According to ML-r2SCAN, from the Fermi surface, monoclinic NiBBi (No. 11) has a mean intraband plasma frequency of 4.93 eV.